| Formula | Symmetry | Functional | Result |
|---|---|---|---|
| triclinic KCrHfSe4 | #2 | ML-DFT-r2SCAN | distance to the next conduction band of its spin 0.04 eV |
| rhombohedral zinc hexathiohypodiphosphate | #148 | ML-r²SCAN+rVV10 and r²SCAN | hole Frohlich coupling 1.76 |